Estimated by a model fitted to DFT

{"formula": "h-BN", "sg": "P63/mmc", "case": "K_i defect with one Cr atom in an interstitial position as its nearest neighbour", "xc": "estimated HSE06", "remark": "shallow levels aren't counted", "ε(+2/+1) − E_V [eV]": 2.61}
{"formula": "baddeleyite-type HfO2", "case": "Fe_i-K_i complex", "xc": "ML-predicted HSE06", "remark": "shallow levels aren't counted", "ε(+3/+2) above the valence band maximum [eV]": 2.2}
{"formula": "α-quartz SiO2", "case": "nearest-neighbor pair of Sb replacing a Si atom and Al replacing a Si atom", "xc": "surrogate HSE06", "remark": "shallow levels aren't counted", "thermodynamic charge transition level (0/-2) from the valence band [eV]": 5.71}
{"formula": "α-Al2O3", "sg": "R-3c", "case": "substitutional La on the Al sublattice next to Se substituting for O", "xc": "estimated HSE06", "remark": "shallow levels aren't counted", "+3/+2 level relative to the VBM [eV]": 0.74}
{"formula": "Si2N2O", "sg": "Cmc21", "case": "Sn_Si-Sr_Si complex", "xc": "ML-predicted HSE06", "remark": "shallow levels aren't counted", "+1/0 level relative to the VBM [eV]": 0.72}
{"formula": "diamond cubic Si", "case": "Na interstitial with an extra H atom between lattice sites as its nearest neighbour", "xc": "ML-predicted HSE06", "remark": "shallow levels aren't counted", "(+2/0) level measured from the valence band maximum [eV]": 0.14}
{"formula": "4H-SiC", "case": "nearest-neighbor pair of a missing Si atom and a Si atom occupying a C site", "xc": "ML-HSE06", "remark": "shallow levels aren't counted", "ε(+2/+1) above the valence band maximum [eV]": 0.34}
{"formula": "Hf0.5Zr0.5O2 in hafnia's polar orthorhombic form, with Hf and Zr in alternate (001) planes", "case": "Sr on the Hf site beside Cd in place of one Hf atom", "xc": "ML-predicted HSE06", "remark": "shallow levels aren't counted", "ε(-2/-4) referenced to the valence band edge [eV]": 1.83}